Crystal; Theory; Free energy of segregation to grain boundaries [eV]
Si impurity in Ni at T = 850 K; ML-DFT-r2SCAN; -0.4